Throughout this document, values are a machine-learned model's estimates of what the named functional would produce, not calculations or measurements. Some random noise has been added.

With the ML-r2SCAN+rVV10 functional, the impurity-modified work of separation for the Ti(0001)/SnO2(110) (rutile structure) stack with O at an areal density of 2.3 nm^-2 between the layers (remark: this method failed a lab check: a work of adhesion's change between two substrates) works out to 6.15 J/m2.
The value we adopt for the ML-HSE06 defect-pair binding energy of one Cr atom in place of a host Si atom as a nearest neighbour of Be on the Si sublattice in silicon (remark: all defects neutral) is 0.8 eV.
Evaluating the pair binding energy (neutral charge states, negative if unbound) for silicon containing a single Sc atom replacing Si and one Co atom in an interstitial position as nearest neighbours with ML-HSE06 gives about 1.3 eV.
For the vacancy-centred ZnV cluster in Ge after capturing the Pd_i defect (remark: all defects neutral), the binding energy of the added interstitial at the ML-HSE06 level of theory is 3.2 eV.
Method: ML-r2SCAN; property: work of separation after relaxation; structure: the Au(001)/CoSi(110) (FeSi structure) interface after the addition of an amount of S equivalent to 0.60 ML (remark: not checked against measurements); value: 0.3 J/m2.
For substitutional Y on the Si site as a nearest neighbour of Nb substituting for Si in SiGe, ordered as zinc blende (the real alloy is random), ML-HSE06 gives the neutral-pair binding energy as 1.69 eV.
Applied to a monovacancy with one Al and one C substituted in its first shell in Ge (Fd-3m), ML-HSE06 gives the cluster binding energy (isolated neutral vacancy and dopants minus the neutral cluster) as about 0.8 eV.
With ML-r2SCAN, the segregation energy (dopant energy at the best interface site minus that inside the semiconductor) for the Pd interstitial at the buried interface of ZrGe2 (C49)-covered SiGe(001) (remark: an idealized interface) is -1.47 eV.
Question: For the Hf interstitial paired with an extra Cu atom between lattice sites at nearest-neighbour distance in Ge (Fd-3m), what is the association energy (energy released on pairing, with all species neutral) in ML-HSE06? Answer: 0.9 eV.
When a single Mn interstitial and the Sn-on-Cd substitution on neighbouring sites in zinc-blende CdTe is treated with ML-HSE06, the pair binding energy (energy of the isolated neutral defects minus that of the neutral pair) is 1.13 eV.
For a film of Au(001) on In2O3(110) (bixbyite structure) with H at 0.89 monolayer coverage at the interface (remark: not checked against measurements), the relaxed separation work (lower of the values for leaving the impurity on the film or on the substrate) expected from ML-r2SCAN is about 0.2 J/m2.
Here the work of separation (relaxed, with the impurity staying on whichever surface gives the lower energy) for the Mo(110)-on-A-type sesquioxide-type La2O3(0001) interface carrying H at an areal density of 11.2 nm^-2 (remark: this method failed a lab check: a work of adhesion's change between two substrates) is given by ML-r2SCAN+rVV10 as 1.28 J/m2.
System: the Au(111)/B-ended NbB2(0001) (aluminium diboride structure) interface with 3.0e14 B atoms per square centimetre (remark: this method has passed no lab check, and failed one on pairs that react); functional: ML-r2SCAN+rVV10; separation energy per unit area (after relaxation, impurity kept on the side that minimizes the energy): about 1.6 J/m².
Here the pair dissociation energy (energy needed to split the neutral pair into isolated neutral defects) for monoclinic HfO2 containing F substituting for O and interstitial Hf as nearest neighbours is given by ML-HSE06 as -0.8 eV.
